* Zr3Ir (Cmcm): ML-r2SCAN maximum magnetic moment on an individual atom 0.115 μB
* monoclinic Bi3Cu2Ca2 (C2/m): ML-r2SCAN imaginary permittivity ε″ at 633 nm 18.9
* monoclinic Mo4Nd2SrO16 (C2/c): ML-r²SCAN shifted to the HSE06 gap optical birefringence at 589 nm 0.043
* monoclinic GaGdSi2O7 (P21/c): ML-r²SCAN shifted to the HSE06 gap long-wavelength refractive index 1.74
* P-1 HfZrO4(001) [baddeleyite (001)] on F-43m GaP(100): ML-r²SCAN+rVV10 interfacial dipole shift -0.60 eV
* Ni3FeTe8 (C2/m): ML-r²SCAN+rVV10 cohesive energy of the solid 3.50 eV per atom
* tetragonal IrCu2LiSe4 (I-42m), T = 300 K: ML-r2SCAN median lifetime of the phonons responsible for heat conduction 30.8 ps
* monoclinic Mo2HfO8 (C2/m): ML-r2SCAN effective electron mass in the c direction 1.72 m_0
* tetragonal Pd2CsSb (P4/nmm): ML-r2SCAN (remark: probably metallic, and in good metals electrons carry most of the heat) minimum lattice thermal conductivity 0.296 W m⁻¹ K⁻¹
* rhombohedral La3Ni2 (R-3): ML-r2SCAN atomic volume 25.6 Å3/atom
* monoclinic Sm2CaSi2O8 (C2/c): ML-r2SCAN electronic polarizability 17.6 Å³ per formula unit
* Zr3MoC4 (Pm-3m): ML-r2SCAN Fermi-level density of states 0.290 per eV per atom
* tetragonal Mg7Ca2Si4S2 (I4/mmm): ML-r2SCAN ab-plane hole mass 0.57 m_0
* triclinic SnCr2S5 (P-1), F_S, at the defect's most favorable μ limit: ML-r²SCAN+rVV10 with HSE06 band edges (remark: further charges may be stable) defect formation energy of the 0 charge state for EF at the valence band edge 1.21 eV
* cubic Ni12Fe7 (Im-3): ML-r²SCAN+U L* 83.3
* monoclinic BiRaKAs9F7 (Pm): ML-r²SCAN shifted to the HSE06 gap optical constant n at 589 nm 2.89